Approximate values from a learned model for materials that may not exist (not first-principles results):

| crystal | symmetry | case | method | remark | result |
|---|---|---|---|---|---|
| LaBi2O4Br | P4/mmm | (001) surface | ML-r2SCAN+rVV10 | - | ionisation energy 7.0 eV |
| monoclinic CeRuSn | C2/m | - | ML-DFT-r2SCAN | - | shear modulus 44 GPa |
| amorphous 63Bi2O3-37La2O3 (mol%) | - | - | ML-DFT-r2SCAN | a learned potential made the glass | static relative permittivity 23 |
| tetragonal CeHg2F8 | I-42m | palladium at the mercury position | ML-r2SCAN with HSE06 band edges | further charges may be stable | donor level (+1/0) above Ev 2.1 eV |
| cubic ZrNiGe | F-43m | - | ML-r2SCAN+rVV10 | - | κL (avg., isotopically pure, 300 K, r2SCAN-BTE) 23 W/(m K) |
| In0.1875Ga0.8125As0.5625P0.4375/Al0.1875Ga0.8125As0.6875P0.3125 heterojunction, strained to GaAs (001) | - | - | ML-HSE06 + spin-orbit coupling | this method failed a lab check | valence band offset (In0.1875Ga0.8125As0.5625P0.4375 relative to Al0.1875Ga0.8125As0.6875P0.3125) 0.0 eV |
| monoclinic Ca3P2F | C2/c | - | ML-DFT-r2SCAN | - | estimated E_gap 1.5 eV |
| amorphous Fe80Co9Ge11 | - | - | ML-DFT-r2SCAN | a learned potential made the glass | formation energy 0.1 eV per atom |